Approximate values from a learned model (not first-principles results).

Hf4Sc4C7N (Pmmn, No. 59)
functional: ML-r²SCAN
resistivity ρ at 300 K: 22.9 uOhm cm

Ca3Y3Ga2Fe2Sn4 (Pmc21)
functional: ML-GGA-PBEsol
resistivity ρ at 300 K: 136 uOhm cm

Hf3C2N (P-3m1, No. 164)
functional: ML-PBEsol+SOC
resistivity ρ at 300 K: 9.8 uOhm cm

Ag4Ga (P2_1/m, No. 11)
functional: ML-PBEsol+SOC
resistivity ρ at 300 K: 8.0 uOhm cm

ZrNbBi2 (Amm2)
functional: ML-r²SCAN
resistivity ρ at 300 K: 96 uOhm cm

SrGaSn (P6_3/mmc, No. 194)
functional: ML-PBEsol+SOC
resistivity ρ at 300 K: 59 uOhm cm

Hf7As4 (C2/m, No. 12)
functional: ML-GGA-PBEsol
resistivity ρ at 300 K: 102 uOhm cm

Zr2GeSi (Amm2, No. 38)
functional: ML-r²SCAN
resistivity ρ at 300 K: 21.2 uOhm cm

Zr3IrB5 (P-62m, No. 189)
functional: ML-GGA-PBEsol
resistivity ρ at 300 K: 23.1 uOhm cm

Ca2SbSe (C2/m)
functional: ML-r²SCAN
resistivity ρ at 300 K: 45.2 uOhm cm

TaIrTe4 (I-42m, No. 121)
functional: ML-PBEsol+SOC
resistivity ρ at 300 K: 106 uOhm cm

ThAl (Cmcm, No. 63)
functional: ML-r²SCAN
resistivity ρ at 300 K: 37.8 uOhm cm

UFeAl (Amm2, No. 38)
functional: ML-PBEsol+SOC
resistivity ρ at 300 K: 114 uOhm cm

CaSi2Al2 (I4/mcm, No. 140)
functional: ML-r²SCAN
resistivity ρ at 300 K: 45.5 uOhm cm

Nb2Y3Si (P6_3/mmc, No. 194)
functional: ML-r²SCAN
resistivity ρ at 300 K: 113 uOhm cm

MnCo7 (Fm-3m, No. 225)
functional: ML-PBEsol+SOC
resistivity ρ at 300 K: 7.3 uOhm cm